Properties predicted by machine learning for possibly hypothetical materials

Compound & Symmetry & Functional & Remark & r2SCAN band gap with spin-orbit coupling [eV] \\
\hline
INa$_{3}$Se$_{4}$ & Imm2, No. 44 & ML-r²SCAN + spin-orbit coupling & - & 1.11 \\
Cs4PbF6 & R-3c & ML-r²SCAN + spin-orbit coupling & - & 4.67 \\
RhS$_{6}$Sc$_{3}$ & R$\bar{3}$, No. 148 & ML-r²SCAN + spin-orbit coupling & - & 0.86 \\
F$_{7}$HfNa$_{3}$ & Cm, No. 8 & ML-r²SCAN + spin-orbit coupling & - & 7.20 \\
GaI$_{3}$InLi & P2$_{1}$/m, No. 11 & ML-r²SCAN + spin-orbit coupling & - & 2.12 \\
C$_{8}$H$_{22}$S$_{6}$N$_{2}$Pb & P2$_{1}$/c, No. 14 & ML-r²SCAN + spin-orbit coupling & - & 2.24 \\
Ba$_{2}$Bi$_{2}$O$_{2}$S$_{3}$ & Amm2, No. 38 & ML-r²SCAN + spin-orbit coupling & - & 1.34 \\
AcN$_{2}$OU & P4mm, No. 99 & ML-r²SCAN + spin-orbit coupling & - & 0.60 \\
ClH$_{3}$O & Cmc2$_{1}$, No. 36 & ML-r²SCAN + spin-orbit coupling & - & 6.00 \\
triclinic Cs$_{4}$Tb$_{2}$Zn$_{2}$Si$_{2}$SnSe$_{12}$ & P1 & ML-r²SCAN + spin-orbit coupling & 4f levels left out & 2.33 \\
ClK$_{5}$O$_{6}$ & C2/m, No. 12 & ML-r²SCAN + spin-orbit coupling & - & 1.89 \\
Al4In3Ga2N9 & Cmc21 & ML-r²SCAN + spin-orbit coupling & - & 2.00 \\
C$_{4}$H$_{5}$N$_{3}$S & P2$_{1}$/c, No. 14 & ML-r²SCAN + spin-orbit coupling & - & 3.22 \\
La$_{2}$Se$_{5}$Sr$_{2}$ & Cm, No. 8 & ML-r²SCAN + spin-orbit coupling & - & 1.96 \\
Mg$_{3}$NP & Pnma, No. 62 & ML-r²SCAN + spin-orbit coupling & - & 2.06 \\
Te$_{2}$H$_{40}$C$_{19}$I$_{2}$N$_{4}$ & P2$_{1}$/c, No. 14 & ML-r²SCAN + spin-orbit coupling & - & 2.37 \\